Surrogate-model predictions

[ML-HSE06] β-Si3N4, O_N substitutional defect paired with one Sr atom in place of a host Si atom at nearest-neighbour distance (remark: shallow levels aren't counted): E(+1/0) − E_VBM = 0.97 eV
[estimated HSE06] diamond cubic Si in Fd-3m, Mn atom occupying a Si site paired with Ti at a Si site (remark: shallow levels aren't counted): ε(+1/0) above the valence band maximum = 0.48 eV
[estimated HSE06] ferroelectric orthorhombic HfO2, complex of a Si_Hf substitution and a tellurium atom occupying an oxygen site (remark: shallow levels aren't counted): thermodynamic charge transition level (+4/+2) from the valence band = 1.5 eV
[ML-HSE06] wurtzite AlN in P63mc, Fe on Al's site next to Ge on Al's site (remark: shallow levels aren't counted): energy of the +1/0 transition above the valence band top = 2.77 eV
[surrogate HSE06] wurtzite GaN, Ti_Ga substitutional defect and F substituting for N side by side (remark: shallow levels aren't counted): location of ε(+3/+2) above the valence band edge = 1.46 eV
[ML-estimated HSE06] alpha-Al2O3, Cl at an O site paired with a C interstitial (remark: shallow levels aren't counted): transition level above valence band (-1/-3) = 8.02 eV
[estimated HSE06] HfZrO4 in Pc, interstitial potassium beside tungsten on the hafnium site, an ordered alloy (remark: shallow levels aren't counted): transition level above valence band (+3/+2) = 2.98 eV
[surrogate HSE06] m-ZrO2, nearest-neighbor pair of Nb substituting for Zr and In substituting for Zr (remark: shallow levels aren't counted): position of the 0/-1 level above the VBM = 4.02 eV